Calculated results with some random noise added

Compound	System	Functional	Binding energy of the pair in charge state +2 [eV]
4H-SiC	complex of sulfur replacing a carbon atom and silicon in place of one carbon atom	approximate HSE06	0.04